Estimates from a network trained on simulations for real and hypothetical materials:

wolframite-structured indium tantalate (010)–zirconium(0001) interface by ML-r²SCAN+rVV10 with HSE06 band edges -> electron barrier height 1.14 eV
BiGa$_{3}$Te$_{6}$ (R$\bar{3}$m, #166), Te vacancy ($\mathrm{V_{Te}}$) diffusion, ion charge: -2, path: the easiest by ML-HSE06 on a learned potential's paths -> migration energy 0.97 eV
Zr$_{2}$Ti$_{3}$Ge$_{4}$(110) (P2$_{1}$/c, #14) by ML-DFT-r2SCAN -> surface energy σ 2.02 J/m²
Gd2(GeO3)3 (I213) by ML-DFT-r2SCAN (remark: without LO-TO splitting) -> ω$_{max}$(Γ) 846 1/cm
crystalline Nb$_{3}$Ta/a-HfO$_{2}$ interface by ML-DFT-r2SCAN (remark: a learned potential made the glass) -> work of adhesion W$_{ad}$ for rigid separation 3.03 J/m²
Heusler ErAg₂In by ML-PBEsol + SOC -> electrical resistivity at 300 K 18.4 micro-ohm cm
amorphous In44Mg40Al16 oxide by ML-r²SCAN+rVV10 (remark: a learned potential made the glass) -> formation energy -2.39 eV per atom
C8H4N16O2 (P21/c) by ML-DFT-r2SCAN -> average LTC at room temperature excluding isotope scattering, from r2SCAN Boltzmann transport calculations 2.85 W/mK
Zr$_{3}$TiSi$_{4}$ (Pm, #6) by ML-DFT-r2SCAN -> shear modulus 98 GPa
InV$_{6}$Se$_{8}$ (P$\bar{6}$, #174) by ML-DFT-r2SCAN -> predicted band gap E$_{g}$ 0.00 eV
non-crystalline HfO$_{2}$-ZnO-Nb$_{2}$O$_{5}$ (molar ratio 60.4:35.4:4.2) by ML-DFT-r2SCAN (remark: a learned potential made the glass) -> static relative permittivity 18.8
TbZn(110)/strontium metatantalate (001) Schottky contact by ML-r²SCAN+rVV10 with HSE06 band edges (remark: this method failed a lab check; 4f levels left out) -> electron barrier height 0.29 eV
R-3m Bi2Te2S(0001) on Fm-3m LaTe(100) by ML-r²SCAN+rVV10 (remark: this method failed a lab check) -> ideal work of separation 0.83 J/m²
RbNa$_{2}$Al$_{2}$As$_{7}$P$_{2}$ (Ibam, #72) by ML-r²SCAN+rVV10 -> valence-band hole effective mass 0.96 m_0
non-crystalline Y$_{2}$O$_{3}$-B$_{2}$O$_{3}$-Al$_{2}$O$_{3}$ (molar ratio 59:28:13) by ML-DFT-r2SCAN (remark: a learned potential made the glass) -> static relative permittivity 13.5
non-crystalline La$_{2}$O$_{3}$-SiO$_{2}$-Y$_{2}$O$_{3}$ (molar ratio 32.6:48.5:18.9) by ML-DFT-r2SCAN (remark: a learned potential made the glass) -> formation energy -3.47 eV per atom